Estimates from a network trained on simulations for real and hypothetical materials (not calculations).

According to ML-r2SCAN+rVV10, Sr5Te2F6 (C2/m) has a predicted minimum direct band gap of 2.93 eV.

According to ML-HSE06+D3, PtIBr (P-3m1) has a predicted minimum direct band gap of 2.13 eV.

According to ML-HSE06, Y3Tl(C2O4)2 (P1) has a predicted minimum direct band gap of 3.78 eV.

According to ML-HSE06, K3Co3Cu2F11 (P2/c) has a predicted minimum direct band gap of 1.94 eV.

According to ML-r2SCAN, MgSiN2 (I-42d) has a predicted minimum direct band gap of 4.22 eV.

At the ML-HSE06 level, CsRbGe6O13 (P-1) shows a predicted minimum direct band gap of 4.96 eV.

At the ML-HSE06 level, Ra2CoO2Cl (R-3m) shows a predicted minimum direct band gap of 2.71 eV.

According to ML-r2SCAN, Mg2Be2B2O9 (P-1) has a predicted minimum direct band gap of 4.23 eV.

At the ML-r2SCAN+rVV10 level, C12H15IFN (P2_1) shows a predicted minimum direct band gap of 3.71 eV.

At the ML-r2SCAN level, Ba6Zn4Cu3Ir3O22 (P-1) shows a predicted minimum direct band gap of 0.42 eV.

According to ML-r2SCAN+U, LiNbP2O7 (C2) has a predicted minimum direct band gap of 1.46 eV.

According to ML-r2SCAN+rVV10, Fr2PdSeO (Pnma) has a predicted minimum direct band gap of 1.54 eV.